Rough figures, taken from calculations and perturbed at random.

Applied to a P(Si)-C(O) pair in α-quartz SiO₂ (P3₂21, no. 154), approximate HSE06 hybrid DFT gives the Eb for neutral defects (positive means attraction) as 3.27 eV.
For the MnO₂(100) (P4₂/mnm)/Pb₂O₃(101̄) (P2₁/c) interface, the conduction band offset Ec(MnO₂) − Ec(Pb₂O₃) at the approximate r²SCAN+rVV10 with HSE06 band edges level of theory is -0.85 eV.
With the approximate r2SCAN meta-GGA functional, the 3D migration energy Em (upper bound) for diffusion of interstitial He in SiO₂ (P3₂21, no. 154, α-quartz, charge state 0) works out to 0.33 eV.
Turning to a film of Sb₂Se₃(100) (Pnma) on PbTiO₃(100) (P4mm), the approximate r²SCAN+rVV10 work of separation amounts to 0.50 J m⁻².
Question: For a P(Si)-C(N) pair in beta-Si₃N₄, what is the metastable (−1/0) level's depth below the conduction band minimum in approximate HSE06 hybrid DFT? Answer: about 0.5 eV.
We consider the InₓGa₁₋ₓAs (x = 0.8125)/InAs₁₋ₓSbₓ (x = 0.5625) interface grown on GaSb(001) (remark: a layer has next to no gap), for which the approximate HSE06 + SOC valence band offset Ev(In₀.₈₁₂₅Ga₀.₁₈₇₅As) − Ev(InAs₀.₄₃₇₅Sb₀.₅₆₂₅) is about -0.4 eV.
Estimated Eb for neutral defects (positive means attraction) for C on S's site next to O on S's site in 2H-WS2 (P63/mmc) (remark: C_S–O_S(0) has its parts in two layers) (approximate HSE06 hybrid DFT): about 0.1 eV.
We consider As in Ag at 400 K, for which the approximate r2SCAN meta-GGA free energy change per solute atom on segregation from the bulk to grain boundaries is about -0.19 eV.
Evaluating the work of separation for a film of KO(111) (Cmce) on CuI(101̄0) (P6₃mc) with approximate r²SCAN+rVV10 gives 0.02 J m⁻².
